Surrogate-model predictions (not calculations):

With ML-r2SCAN+rVV10 with HSE06 band edges, we obtain for a R-3c RhF3 (0001)/F-43m GaAs (110) junction a valence band offset ΔEv (positive if lower in GaAs) of -1.7 eV.